Surrogate-model predictions

Crystal	Space group	System	Theory	Remark	Result
Hf0.5Zr0.5O2 in hafnia's polar orthorhombic form, with Hf and Zr in alternate (001) planes	-	Cr_i defect and the O-on-Hf substitution on neighbouring sites	ML-estimated HSE06	shallow levels aren't counted	-1/-2 ionization level above the VBM 3.69 eV
4H-SiC	P63mc	1NN complex of interstitial N with Ga on the Si sublattice	ML-predicted HSE06	shallow levels aren't counted	transition level for +1/0 relative to the VBM 0.53 eV
orthorhombic Si2N2O	-	B on Si's site next to Mg on Si's site	estimated HSE06	shallow levels aren't counted	0/-1 thermodynamic level (from VBM) 1.45 eV
β-Si3N4	-	substitutional Ag on the Si sublattice next to Ag at a Si site	ML-HSE06	shallow levels aren't counted	ε(-4/-5) − E_V 3.55 eV
silicon	-	Li occupying one Si site immediately neighbouring Ga at a site normally held by Si	ML-HSE06	shallow levels aren't counted	position of the -1/-2 level above the VBM 0.92 eV
quartz-type GeO2	-	P on Ge's site next to S on O's site	surrogate HSE06	shallow levels aren't counted	+1/-1 level, VBM-referenced 4.78 eV
θ-Al2O3	C2/m	nearest-neighbor pair of sulfur replacing an oxygen atom and a magnesium atom occupying an aluminum site	ML-estimated HSE06	shallow levels aren't counted	location of ε(0/-1) above the valence band edge 2.11 eV
polar orthorhombic HfO2	-	complex of a single Sn atom replacing Hf and a single Zr atom replacing Hf at nearest-neighbour separation	ML-HSE06	shallow levels aren't counted	transition level above valence band (0/-2) 4.64 eV
β-Ga2O3	-	Ge_Ga substitution paired with an extra, interstitial Be atom	ML-HSE06	shallow levels aren't counted	+3/+1 level relative to the VBM 3.61 eV
zinc-blende GaAs	F-43m	As on Ga's site next to a vacancy of Ga	estimated HSE06	shallow levels aren't counted	ε(-1/-2) referenced to the valence band edge 1.19 eV
wurtzite GaN	P63mc	Nb-on-Ga substitution adjacent to interstitial H	surrogate HSE06	shallow levels aren't counted	energy of the +3/+1 transition above the valence band top 1.54 eV
2H-MoS2	P63/mmc	vacant Mo site immediately neighbouring Sn on the Mo sublattice	surrogate HSE06	shallow levels aren't counted	transition level above valence band (-2/-3) 1.16 eV
rutile SnO2	-	C on O's site next to Cl on O's site	ML-estimated HSE06	shallow levels aren't counted	+3/0 ionization level above the VBM 2.21 eV
bixbyite In2O3	Ia-3	Sc on In's site next to interstitial Co	surrogate HSE06	shallow levels aren't counted	+3/+2 thermodynamic level (from VBM) 0.78 eV
α-quartz SiO2	-	one Na atom in an interstitial position next to one N atom in an interstitial position	estimated HSE06	shallow levels aren't counted	transition level above valence band (0/-2) 7.56 eV
zinc-blende GaP	-	Al replacing a Ga atom paired with a Cu_i interstitial	ML-predicted HSE06	shallow levels aren't counted	transition level above valence band (+1/-1) 1.9 eV
monoclinic ZrO2	-	single La atom replacing Zr with substitutional Fe on the Zr site as its nearest neighbour	ML-HSE06	shallow levels aren't counted	-1/-2 level relative to the VBM 1.71 eV
zincite (ZnO)	-	Cu interstitial beside a Cl atom occupying an O site	ML-HSE06	shallow levels aren't counted	(+3/+2) level measured from the valence band maximum 0.35 eV
rock-salt MgO	-	complex of an extra Fe atom between lattice sites and an interstitial Li atom at nearest-neighbour separation	estimated HSE06	shallow levels aren't counted	energy of the +3/+2 transition above the valence band top 2.36 eV
2H-WSe2	P63/mmc	Cu interstitial beside substitutional Mn on the W sublattice	estimated HSE06	shallow levels aren't counted	thermodynamic +2/+1 level above the valence band 0.1 eV
tetragonal SnO	-	Na-on-Sn substitution as a nearest neighbour of the In_Sn substitutional defect	surrogate HSE06	shallow levels aren't counted	location of ε(-1/-2) above the valence band edge 0.27 eV
hexagonal La2O3	P-3m1	W_La-V_O complex	ML-HSE06	shallow levels aren't counted	-2/-3 level, VBM-referenced 4.74 eV